{"compound": "ZnLaAsO", "space_group": "#129", "system": "Li on the Zn site (Li_Zn), in the growth that favours it most", "method": "ML-r²SCAN with HSE06 band edges", "remark": "further charges may be stable", "formation energy at the VBM for charge state -1 [eV]": 0.13}